Estimates, from a fitted model

# ML-estimated volume per atom [Å^3]; ML-estimated total thermal conductivity [W m⁻¹ K⁻¹]; ML-estimated melting point T_m [kelvin]; ML-estimated highest optical mode frequency [cm-1]
Co6Sb5, 16.52 10.5 1303 290
KLiTiF6, 13.68 1.92 830 690
ScPd3B, 13.42 24.4 1558 540
LiGdS2, 20.9 2.15 1754 320
HC5S3ClO, 15.62 2.29 528 2900
Mg2Mn(AsO4)2, 12.93 2.73 1390 930
GdRhO3, 11.63 4.78 2019 640
Na2HfF6, 13.29 2.57 1042 560
Gd16Ca17Zn8Pt4O57, 13.09 1.39 1908 680
K4Na5Sc3Cl18, 26.9 1.23 835 330
Pm-3m Rb6Fe24CdS26Cl, 20.6 1.75 1306 430
TmGe2Rh2, 16.97 18.3 1838 300
S2N2C2F, 16.21 2.55 348 2200
Ca6Er2Ti4S17, 21.2 0.87 1452 410
CaSc2GeH4O8, 10.24 2.12 1279 2000
Rb2NaPdF6, 15.69 1.74 1037 530